Estimated by a model fitted to DFT

estimated DFT-HSE06 gives a nearest-neighbor S_Si–Sn_Si pair in 3C-carborundum an E_bind (positive if bound) for S_Si^+2 + Sn_Si^0 ⇌ (S_Si–Sn_Si)^+2 of 0.03 eV.
ML-DFT-HSE06 predicts that Ti on Hf's site next to interstitial Cu in monoclinic HfO2 (space group P21/c) has an E_bind (positive if bound) for Ti_Hf^0 + Cu_i^+2 ⇌ (Ti_Hf–Cu_i)^+2 of 0.39 eV.
ML-DFT-HSE06 predicts that a nearest-neighbor Ag_Si–Pt_Si pair in elemental silicon (Si) (remark: shallow levels aren't counted) has a (+1/0) level relative to the valence band maximum of 0.3 eV.
estimated DFT-r2SCAN predicts that Al_i migration in tetragonal strontium titanium trioxide (space group I4/mcm) (charge state +1) has a migration barrier of 1.24 eV.
ML-predicted DFT-HSE06 predicts that a nearest-neighbor Y_Al–O_i pair in aluminium nitride (AlN) has an E_bind (positive if bound) for neutral pair from neutral constituents of 0.57 eV.
ML-DFT-HSE06 gives Fe on Ga's site next to Si on O's site in β-Ga2O3 (space group C2/m) an E_bind (positive if bound) for Fe_Ga^0 + Si_O^+1 ⇌ (Fe_Ga–Si_O)^+1 of 0.78 eV.
surrogate DFT-HSE06 gives Sb_i migration in diamond-cubic carbon (space group Fd-3m) (charge state +1) a migration barrier of 5.82 eV.
ML-DFT-HSE06 predicts that a nearest-neighbor F_O–Si_O pair in bixbyite diindium trioxide (remark: shallow levels aren't counted) has a (+7/+5) level's depth below the conduction band minimum of 1.59 eV.
estimated DFT-HSE06 predicts that S on O's site next to interstitial Fe in α-Al2O3 (space group R-3c) (remark: shallow levels aren't counted) has a (+5/+4) level relative to the valence band maximum of 0.57 eV.
ML-predicted DFT-HSE06 gives a nearest-neighbor Ca_Zr–Cd_Zr pair in monoclinic zirconium(IV) oxide an E_bind (positive if bound) for Ca_Zr^0 + Cd_Zr^-1 ⇌ (Ca_Zr–Cd_Zr)^-1 of 1 eV.
ML-DFT-r2SCAN predicts that Hf migration by the interstitial mechanism in ZnS (space group F-43m) (zinc-blende, charge +4) has a migration barrier of 1.79 eV.
surrogate DFT-HSE06 gives a nearest-neighbor Cl_As–Ge_Ga pair in gallium monoarsenide (GaAs) (remark: shallow levels aren't counted) a (+1/-1) level's depth below the conduction band minimum of 0.05 eV.
ML-predicted DFT-HSE06 predicts that a nearest-neighbor Al_Mo–Cl_S pair in molybdenite (moly disulfide) (space group P63/mmc) has an E_bind (positive if bound) for Al_Mo^-2 + Cl_S^+1 ⇌ (Al_Mo–Cl_S)^-1 of 1.52 eV.
surrogate DFT-HSE06 predicts that a nearest-neighbor B_Be–Na_Be pair in alpha-beryllium monoxide (remark: shallow levels aren't counted) has a (-2/-4) level relative to the valence band maximum of 8.91 eV.
ML-predicted DFT-HSE06 gives Li on Hf's site next to interstitial Cr in HfZrO4 (space group Pc) (an ordered alloy) an E_bind (positive if bound) for Li_Hf^-3 + Cr_i^-1 ⇌ (Li_Hf–Cr_i)^-4 of 0.1 eV.
estimated DFT-HSE06 predicts that Ga on O's site next to interstitial Cu in alpha-quartz SiO2 (space group P3221) has an E_bind (positive if bound) for Ga_O^+1 + Cu_i^+1 ⇌ (Ga_O–Cu_i)^+2 of -0.03 eV.
ML-estimated DFT-HSE06 predicts that a nearest-neighbor P_Si–Te_O pair in zirconium(IV) silicate (ZrSiO4) (space group I41/amd) has an E_bind (positive if bound) for P_Si^+1 + Te_O^0 ⇌ (P_Si–Te_O)^+1 of 0.47 eV.
estimated DFT-HSE06 predicts that a nearest-neighbor Cl_O–Ta_Ge pair in alpha-quartz germanium(IV) oxide has an E_bind (positive if bound) for neutral pair from neutral constituents of 0.54 eV.
surrogate DFT-r2SCAN gives Be_i migration in zinc telluride (ZnTe) (charge state +2) a migration barrier of 0.55 eV.
ML-DFT-r2SCAN predicts that Pt_i migration in magnesium monoxide (MgO) (charge state +1) has a migration barrier of 0.76 eV.
estimated DFT-r2SCAN predicts that C_i migration in ordered zincblende SiGe (space group F-43m) (charge state -2) has a migration barrier of 0.83 eV.
ML-DFT-HSE06 predicts that Y on Cu's site next to interstitial F in Cu2O (space group Pn-3m) (remark: shallow levels aren't counted) has a (+1/-1) level relative to the valence band maximum of 1.77 eV.
ML-estimated DFT-HSE06 gives a nearest-neighbor C_Al–In_La pair in rhombohedral perovskite lanthanum aluminium oxide an E_bind (positive if bound) for neutral pair from neutral constituents of 0.32 eV.
surrogate DFT-HSE06 predicts that Pt migration by the interstitial mechanism in ZnSe (space group F-43m) (zinc-blende, charge 0) has a migration barrier of 0.65 eV.
estimated DFT-HSE06 predicts that a nearest-neighbor Hf_Ti–Mn_i pair in rutile titanium(IV) oxide has an E_bind (positive if bound) for Hf_Ti^0 + Mn_i^+1 ⇌ (Hf_Ti–Mn_i)^+1 of 0.04 eV.
ML-estimated DFT-HSE06 predicts that a nearest-neighbor Ti_Ga–H_i pair in gallium monophosphide (GaP) has an E_bind (positive if bound) for Ti_Ga^0 + H_i^+1 ⇌ (Ti_Ga–H_i)^+1 of 0.4 eV.
ML-estimated DFT-HSE06 gives a nearest-neighbor O_N–Fe_i pair in hexagonal boron nitride (remark: shallow levels aren't counted) a (+2/+1) level relative to the valence band maximum of 1.45 eV.
ML-predicted DFT-HSE06 predicts that a nearest-neighbor Ge_Ga–Be_i pair in gallium mononitride (GaN) (remark: shallow levels aren't counted) has a (+3/+1) level's depth below the conduction band minimum of 0.52 eV.
ML-estimated DFT-HSE06 predicts that Sc on Ce's site next to interstitial N in ceria (CeO2) (space group Fm-3m) has an E_bind (positive if bound) for neutral pair from neutral constituents of 2.27 eV.
surrogate DFT-HSE06 gives C on O's site next to Zr on Zn's site in wurtzite ZnO (space group P63mc) an E_bind (positive if bound) for C_O^+2 + Zr_Zn^+2 ⇌ (C_O–Zr_Zn)^+4 of -1.28 eV.
ML-DFT-HSE06 gives C on O's site next to interstitial Cl in α-SnO (space group P4/nmm) an E_bind (positive if bound) for C_O^0 + Cl_i^+1 + 2 h⁺ ⇌ (C_O–Cl_i)^+3 of 1.5 eV.
ML-estimated DFT-HSE06 predicts that a nearest-neighbor C_Te–V_Te pair in cadmium(II) telluride (CdTe) has an E_bind (positive if bound) for C_Te^-2 + V_Te^0 ⇌ (C_Te–V_Te)^-2 of 0.39 eV.